Rough figures, taken from calculations and perturbed at random

crystal & system & theory & defect-pair binding energy for Mg_Hf(-2) + W_Hf(0) → Mg_Hf–W_Hf(-2) [eV] \\
\hline
monoclinic HfO2 & substitutional W on the Hf site as a nearest neighbour of Mg occupying one Hf site & approximate HSE06 & 0.2 \\